Properties predicted by machine learning for known or invented materials (not simulated directly).

TiN(001)/C40-type NbSi2(0001) interface | ML-r2SCAN+rVV10 (remark: this method failed a lab check) | work of separation 2.36 J/m²
Ag(001) on Mg-ended KMgF3(001) (cubic perovskite structure) | ML-r2SCAN+rVV10 (remark: this method failed a lab check) | work of separation 0.47 J/m²
Cd(0001) on ThO2(110) (fluorite structure) | ML-r2SCAN+rVV10 (remark: this method failed a lab check) | work of separation 0.79 J/m²
Ag(001) on PbWO4(101) (scheelite structure) | ML-r2SCAN+rVV10 (remark: this method failed a lab check) | work of separation 0.53 J/m²
Sb(0001)/CrB-type YSi(010) interface | ML-r2SCAN+rVV10 (remark: this method failed a lab check) | work of separation 1.24 J/m²
Ru(0001)/ruthenium diboride-type OsB2(110) interface | ML-r2SCAN+rVV10 (remark: this method failed a lab check) | work of separation 4.77 J/m²
Ir(001)/molybdenum disilicide-type MoSi2(101) interface | ML-r2SCAN+rVV10 (remark: this method failed a lab check) | work of separation 5.22 J/m²
Bi(0001) on B-ended TiB2(0001) (aluminium diboride structure) | ML-r2SCAN+rVV10 (remark: this method failed a lab check) | work of separation 1.45 J/m²
CuZn(110)/MoSi-terminated W5Si3-type Mo5Si3(110) interface | ML-r2SCAN+rVV10 (remark: this method failed a lab check) | work of separation 3.38 J/m²
Au(111)/andalusite-type Al2SiO5(001) interface | ML-r2SCAN+rVV10 (remark: this method failed a lab check) | work of separation 0.67 J/m²
Pt(001)/anti-CdI2-type Nb2C(0001) interface | ML-r2SCAN+rVV10 (remark: this method failed a lab check) | work of separation 6.16 J/m²
Cd(0001)/monazite-type LaPO4(010) interface | ML-r2SCAN+rVV10 (remark: this method failed a lab check) | work of separation 0.40 J/m²
Ca(001)/olivine-type BeAl2O4(100) interface | ML-r2SCAN+rVV10 (remark: this method failed a lab check) | work of separation 1.82 J/m²
Rh(111)/zinc blende-type BP(110) interface | ML-r2SCAN+rVV10 (remark: this method failed a lab check) | work of separation 3.51 J/m²
TiAl(101)/X1 oxyorthosilicate-type La2SiO5(−101) interface | ML-r2SCAN+rVV10 (remark: this method failed a lab check) | work of separation 1.32 J/m²
Al(111)/B-terminated rhombohedral MoB2-type MoB2(0001) interface | ML-r2SCAN+rVV10 (remark: this method failed a lab check) | work of separation 2.67 J/m²
Pd(111)/rock salt-type NaCl(110) interface | ML-r2SCAN+rVV10 (remark: this method failed a lab check) | work of separation 0.70 J/m²
Re(0001)/B-terminated rhenium diboride-type ReB2(0001) interface | ML-r2SCAN+rVV10 (remark: this method failed a lab check) | work of separation 4.34 J/m²
Ag(001)/BN(0001) (layered boron nitride type) interface | ML-r2SCAN+rVV10 (remark: this method failed a lab check) | work of separation 0.43 J/m²
Ni(111)/ζ-Fe2N-type Mo2C(110) interface | ML-r2SCAN+rVV10 (remark: this method failed a lab check) | work of separation 4.20 J/m²
Ta(110) on Y2SiO5(001) (X2 oxyorthosilicate structure) | ML-r2SCAN+rVV10 (remark: this method failed a lab check) | work of separation 1.51 J/m²
Al3Sc(111)/fluorite-type CdF2(110) interface | ML-r2SCAN+rVV10 (remark: this method failed a lab check) | work of separation 1.51 J/m²
AgMg(110)/delafossite-type CuAlO2(01−12) interface | ML-r2SCAN+rVV10 (remark: this method failed a lab check) | work of separation 1.10 J/m²
Bi(0001)/FeB-type TiSi(001) interface | ML-r2SCAN+rVV10 (remark: this method failed a lab check) | work of separation 0.89 J/m²